Surrogate-model predictions

formula & space group & case & method & remark & result \\
\hline
β-Ga2O3 & C2/m & Li on Ga's site next to interstitial O & estimated HSE06 & shallow levels aren't counted & acceptor ionization energy (0/-) 1.85 eV \\
4H-silicon carbide & - & Nb-B pair (Nb_{Si}–B_{Si}) & ML-HSE06 & shallow levels aren't counted & transition level ε(-/2-) measured from the VBM 3.06 eV \\
α-quartz silica & P3₂21 & vacancy-Re pair (V_{Si}–Re_{Si}) & ML-predicted HSE06 & shallow levels aren't counted & transition level ε(3-/4-) measured from the VBM 7.25 eV \\
rutile tin dioxide & - & Na-Y pair (Naᵢ–Y_{Sn}) & ML-estimated HSE06 & shallow levels aren't counted & transition level ε(+/0) measured from the VBM 0.4 eV \\
monoclinic ZrO2 & P21/c & Re on Zr's site next to interstitial O & ML-estimated HSE06 & shallow levels aren't counted & transition level ε(2-/3-) measured from the VBM 5.13 eV \\
wurtzite zinc oxide & - & Si-Mn pair (Si_{O}–Mn_{Zn}) & ML-HSE06 & shallow levels aren't counted & transition level ε(2+/+) measured from the VBM 0.9 eV \\
c-indium oxide & - & Mn-Be pair (Mnᵢ–Be_{In}) & ML-predicted HSE06 & shallow levels aren't counted & transition level ε(+/0) measured from the VBM 2.5 eV \\
rutile germanium dioxide & P4₂/mnm & P-I pair (P_{O}–I_{O}) & ML-HSE06 & shallow levels aren't counted & transition level ε(2+/+) measured from the VBM 1.51 eV \\
wurtzite gallium nitride & P6₃mc & Mo-Li pair (Mo_{Ga}–Li_{Ga}) & surrogate HSE06 & shallow levels aren't counted & transition level ε(2+/+) measured from the VBM 0.26 eV \\
monoclinic hafnium oxide & - & Cu-Cu pair (Cuᵢ–Cuᵢ) & ML-predicted HSE06 & shallow levels aren't counted & transition level ε(3+/2+) measured from the VBM 2.18 eV \\
rutile (titanium dioxide) & - & Se-Lu pair (Se_{O}–Lu_{Ti}) & ML-predicted HSE06 & shallow levels aren't counted & transition level ε(+/-) measured from the VBM 1.3 eV \\
wurtzite AlN & P63mc & C on N's site next to Sn on Al's site & ML-HSE06 & shallow levels aren't counted & transition level ε(0/2-) measured from the VBM 5.26 eV \\
monoclinic HZO (HfZrO₄) & Pc & S-N pair (S_{O}–N_{O}), alloy in an ordered configuration & ML-predicted HSE06 & shallow levels aren't counted & transition level ε(5+/3+) measured from the VBM 1.38 eV \\
tungstenite (tungsten disulfide) & P6₃/mmc & vacancy-Cd pair (V_{S}–Cd_{W}) & ML-HSE06 & shallow levels aren't counted & transition level ε(-/2-) measured from the VBM 1.02 eV \\
beta-silicon nitride & P6₃/m & Te-B pair (Te_{N}–B_{Si}) & surrogate HSE06 & shallow levels aren't counted & transition level ε(2+/+) measured from the VBM 0.51 eV \\
c-boron nitride & - & W-As pair (W_{B}–As_{B}) & ML-HSE06 & shallow levels aren't counted & transition level ε(2+/+) measured from the VBM 2.89 eV \\
cubic gallium arsenide & - & Sr-C pair (Sr_{Ga}–C_{As}) & ML-HSE06 & shallow levels aren't counted & transition level ε(-/2-) measured from the VBM 0.57 eV \\
α-alumina & R-3c & Fe-C pair (Fe_{Al}–C_{O}) & surrogate HSE06 & shallow levels aren't counted & transition level ε(-/2-) measured from the VBM 5.33 eV \\
sphalerite zinc selenide & - & Ti-Si pair (Ti_{Zn}–Si_{Zn}) & estimated HSE06 & shallow levels aren't counted & transition level ε(4+/3+) measured from the VBM 0.22 eV \\
cubic carbon (C) & Fd-3m & Cl-O pair (Clᵢ–O_{C}) & ML-predicted HSE06 & shallow levels aren't counted & acceptor ionization energy (0/-) 3.28 eV \\
A-lanthanum oxide & - & C-C pair (Cᵢ–C_{O}) & ML-estimated HSE06 & shallow levels aren't counted & transition level ε(2+/0) measured from the VBM 3.09 eV \\
tetragonal zirconium silicate (ZrSiO₄) & I4₁/amd & Sc-N pair (Sc_{Zr}–N_{O}) & ML-predicted HSE06 & shallow levels aren't counted & transition level ε(4+/3+) measured from the VBM 1.09 eV \\
rock-salt magnesium oxide & - & Ni-Be pair (Niᵢ–Be_{Mg}) & surrogate HSE06 & shallow levels aren't counted & acceptor ionization energy (0/-) 6.17 eV \\
zinc-blende gallium phosphide & - & complex formed by a vanadium interstitial and a Ge atom occupying a Ga lattice site & ML-predicted HSE06 & shallow levels aren't counted & transition level ε(3+/2+) measured from the VBM 0.2 eV \\
alpha-germanium & - & Zn-In pair (Zn_{Ge}–In_{Ge}) & ML-HSE06 & shallow levels aren't counted & transition level ε(2-/3-) measured from the VBM 0.61 eV \\